Estimates for ideal, clean interfaces

Calculations on the 413 MAX phase AlTi4N3(0001)/cubic PrB6(111) interface with surrogate r²SCAN+rVV10 yield a work per unit area to separate the interface into two free surfaces of 4 J m-2.

With surrogate r²SCAN+rVV10, we obtain for the tetragonal BaS3(001)/rhombohedral BaSiF6(10-10) interface a work per unit area to separate the interface into two free surfaces of 0.5 J m-2.

Calculations on the cubic FeRh(110)/hexagonal Li3P(0001) interface with surrogate r²SCAN+rVV10 (remark: this method failed a lab check: work of separation) yield a work per unit area to separate the interface into two free surfaces of 1.2 J m-2.

With surrogate r²SCAN+rVV10, we obtain for the monoclinic Bi2In4S9(001)/cubic PbSe(110) interface a work per unit area to separate the interface into two free surfaces of 0.6 J m-2.

Calculations on the monoclinic Co2Al9(001)/orthorhombic Ag3Sn(001) interface with surrogate r²SCAN+rVV10 yield a work per unit area to separate the interface into two free surfaces of 1.9 J m-2.

Calculations on Pm-3m YB6(110) on I-4 Zr3Te(110) with surrogate r²SCAN+rVV10 yield a work per unit area to separate the interface into two free surfaces of 4.8 J m-2.

Calculations on Ni(111) on VC(110) (rock salt structure) with surrogate r²SCAN+rVV10 (remark: this method has passed no lab check, and failed one on pairs that react) yield a reversible work per unit area to separate the interface into two free surfaces of 4.8 J m-2.

Calculations on the hexagonal Mg(0001)/β′-NbRu(111) interface with surrogate r²SCAN+rVV10 yield a work per unit area to separate the interface into two free surfaces of 3.1 J m-2.

With surrogate r²SCAN+rVV10, we obtain for the monoclinic Co2Al9(001)/β-Mo2N(001) interface a work per unit area to separate the interface into two free surfaces of 3.7 J m-2.

Calculations on the Rh(001)/LiTaO3(11−20) (lithium niobate structure) interface with surrogate r²SCAN+rVV10 (remark: this method failed a lab check: a work of adhesion's change between two substrates) yield a reversible work per unit area to separate the interface into two free surfaces of 1.7 J m-2.

With surrogate r²SCAN+rVV10, we obtain for the Sr(001)/VSi-terminated V3Si(001) (A15 structure) interface (remark: this method has passed no lab check, and failed one on pairs that react) a reversible work per unit area to separate the interface into two free surfaces of 1.9 J m-2.

Calculations on the B2 TbMg(100)/tetragonal TiAl3(101) interface with surrogate r²SCAN+rVV10 yield a work per unit area to separate the interface into two free surfaces of 2.7 J m-2.

Calculations on Pm-3m NdZn(100) on R-3m NaYS2(10-14) with surrogate r²SCAN+rVV10 (remark: this method failed a lab check: work of separation) yield a work per unit area to separate the interface into two free surfaces of 1.1 J m-2.

With surrogate r²SCAN+rVV10, we obtain for the CsCl-type YbPd(110)/cubic CdF2(111) interface (remark: this method failed a lab check: work of separation) a work per unit area to separate the interface into two free surfaces of 1.9 J m-2.

With surrogate r²SCAN+rVV10, we obtain for the hexagonal PdTe(0001)/rhombohedral Bi2Se3(0001) interface (remark: this method failed a lab check: work of separation) a work per unit area to separate the interface into two free surfaces of 0.8 J m-2.

Calculations on the Na(110)/HfO2(111) (baddeleyite structure) interface with surrogate r²SCAN+rVV10 (remark: this method failed a lab check: a work of adhesion's change between two substrates) yield a reversible work per unit area to separate the interface into two free surfaces of 0.7 J m-2.

With surrogate r²SCAN+rVV10, we obtain for the cubic NaCl(100)/scheelite-type SrZnF4(001) interface a work per unit area to separate the interface into two free surfaces of 0.7 J m-2.

With surrogate r²SCAN+rVV10, we obtain for the tetragonal WB(112)/orthorhombic ZrGe2(010) interface a work per unit area to separate the interface into two free surfaces of 3.3 J m-2.

Calculations on TiAl(101) on PbWO4(101) (scheelite structure) with surrogate r²SCAN+rVV10 (remark: this method failed a lab check: a work of adhesion's change between two substrates) yield a reversible work per unit area to separate the interface into two free surfaces of 0.9 J m-2.

Calculations on the cubic RuAl(111)/tetragonal PtS(100) interface with surrogate r²SCAN+rVV10 (remark: this method failed a lab check: work of separation) yield a work per unit area to separate the interface into two free surfaces of 3 J m-2.

With surrogate r²SCAN+rVV10, we obtain for the pyrochlore Bi2Ru2O7(110)/monoclinic Cu2GeS3(010) interface (remark: this method failed a lab check: work of separation) a work per unit area to separate the interface into two free surfaces of 1.5 J m-2.

Calculations on the orthorhombic ZrPtGe(100)/rhombohedral Ti8C5(01-12) interface with surrogate r²SCAN+rVV10 yield a work per unit area to separate the interface into two free surfaces of 3 J m-2.

Calculations on the tetragonal Hf2Ge(101)/trigonal CaMg2As2(10-11) interface with surrogate r²SCAN+rVV10 (remark: this method failed a lab check: work of separation) yield a work per unit area to separate the interface into two free surfaces of 1.4 J m-2.

Calculations on the cubic YMg(111)/trigonal SrSb2O6(11-20) interface with surrogate r²SCAN+rVV10 (remark: this method failed a lab check: work of separation) yield a work per unit area to separate the interface into two free surfaces of 4.4 J m-2.

Calculations on the hexagonal CuS(0001)/cubic YB6(111) interface with surrogate r²SCAN+rVV10 yield a work per unit area to separate the interface into two free surfaces of 1.3 J m-2.

Calculations on I4/m Nb5Se4(110) on Pbam Ti9Se2(010) with surrogate r²SCAN+rVV10 yield a work per unit area to separate the interface into two free surfaces of 1.8 J m-2.

Calculations on the cubic BeSe(110)/rhombohedral CaPdF6(01-12) interface with surrogate r²SCAN+rVV10 yield a work per unit area to separate the interface into two free surfaces of 0.8 J m-2.

With surrogate r²SCAN+rVV10, we obtain for the marcasite-type NiSb2(101)/fluorite-type NiSi2(111) interface a work per unit area to separate the interface into two free surfaces of 1.5 J m-2.

With surrogate r²SCAN+rVV10, we obtain for Fm-3m Co(110) on Pnma Sr3GeO(100) (remark: this method failed a lab check: work of separation) a work per unit area to separate the interface into two free surfaces of 1.6 J m-2.

Calculations on R-3m NaRhO2(0001) on Pm-3m K3OI(100) with surrogate r²SCAN+rVV10 yield a work per unit area to separate the interface into two free surfaces of 1 J m-2.

Calculations on the hexagonal Ho(0001)/rhombohedral Ga2O3(0001) interface with surrogate r²SCAN+rVV10 (remark: this method failed a lab check: work of separation) yield a work per unit area to separate the interface into two free surfaces of 3 J m-2.

Calculations on the fcc Co(111)/foordite SnNb2O6(001) interface with surrogate r²SCAN+rVV10 (remark: this method failed a lab check: work of separation) yield a work per unit area to separate the interface into two free surfaces of 1.6 J m-2.